Machine-learning estimates, not calculations

ML-estimated r²SCAN+rVV10 run on film of Fddd TiSi2(010) on R3m MoS2(0001) (remark: this method failed a lab check: work of separation) finished: work of separation = 0.5 J/m²
ML-estimated r²SCAN+rVV10 run on film of P-62m Pt2Ge(11-21) on P-6m2 WN(0001) finished: work of separation = 4.6 J/m²
ML-estimated r²SCAN+rVV10 run on Ti(0001)/V-terminated V3Si(111) (A15 structure) interface (remark: this method has passed no lab check, and failed one on pairs that react) finished: work of separation = 4.4 J/m²
ML-estimated r²SCAN+rVV10 run on film of Pm-3m TmIn3(110) on Cmc2_1 K2Se3(110) (remark: this method failed a lab check: work of separation) finished: work of separation = 1.3 J/m²
ML-estimated r²SCAN+rVV10 run on film of Pm-3m SrHg(111) on F-43m BP(111)B (remark: this method failed a lab check: work of separation) finished: work of separation = 2.3 J/m²
ML-estimated r²SCAN+rVV10 run on film of P6_3/mmc Zr(10-11) on I4_1md NbAs(103) finished: work of separation = 4.1 J/m²
ML-estimated r²SCAN+rVV10 run on Fm-3m ThSe(100) on P-3m1 Ag2BaS2(10-11) (remark: this method failed a lab check: work of separation) finished: work of separation = 0.9 J/m²
ML-estimated r²SCAN+rVV10 run on Pm-3m TbHg(111) on P-3m1 Ti2O(0001) finished: work of separation = 3.1 J/m²